Machine-learning estimates, not calculations

SiC, vacancy-mediated Bi_Si (V_Si partner) [+1], 3C; ML-r2SCAN; migration enthalpy: 6.44 eV